Estimates for ideal, clean interfaces

surrogate r²SCAN+rVV10 run on V-terminated V3Si(001) covered by Be(0001) (remark: this method has passed no lab check, and failed one on pairs that react) finished: W_sep = 3.2 J/m²
surrogate r²SCAN+rVV10 run on cubic Nb3Pt(111) on a cubic LuS(100) substrate finished: W_sep = 2.6 J/m²
surrogate r²SCAN+rVV10 run on cubic Na2Se(111) on an α-BiTaO4(010) substrate finished: W_sep = 0.9 J/m²
surrogate r²SCAN+rVV10 run on tetragonal NbAs(101) on an orthorhombic Zn2SnO4(101) [spinel (111)] substrate (remark: this method failed a lab check: work of separation) finished: W_sep = 1.4 J/m²